Machine-learning estimates, not calculations

At the ML-HSE06 level, a V_Ge vacancy beside a C atom occupying an O site in quartz-type GeO2 (remark: shallow levels aren't counted) shows an energy of the +1/0 transition above the valence band top of 3.3 eV.